P6_3mc gallium nitride (10-10) covered by P-62m palladium silicide (11-21) was studied in ML-r²SCAN+rVV10 with HSE06 band edges (remark: this method failed a lab check), where its Schottky barrier Φ_n equals 1.27 eV.
SnSeO3 (P2_1/m, monoclinic) was studied in ML-r²SCAN and r²SCAN+rVV10, where its electronic dielectric constant equals 4.40.
Within ML-r²SCAN+U on a learned potential's paths, Sr migration by the vacancy mechanism in SrV2O5 (Cmcm) (charge: 2, path: the easiest) is found to have an activation barrier for hopping of 1.78 eV.
amorphous 94.2Y2O3-5.8HfO2 (mol%) was studied in ML-r²SCAN (remark: a learned potential made the glass), where its DC dielectric constant equals 18.3.